ML-r2SCAN meta-GGA gives Au8GaIn2 (C2/m) a predicted electronic band gap of 0.00 eV.
ML-HSE06 on a learned potential's paths predicts that F hopping between interstitial positions in Cs2AmPoO2F5 (P1) (ion charge: -1, path: the easiest) has a barrier height for migration of 0.41 eV.
ML-r²SCAN with HSE06 band edges gives interstitial H in Al2Mo3O12 (Pbcn) (remark: further charges may be stable) a (0/-) CTL above the VBM of 5.05 eV.
ML-r2SCAN meta-GGA predicts that Sr5Cu8Pd5Rh2 (I4/mmm) has an elastic shear modulus of 31.9 GPa.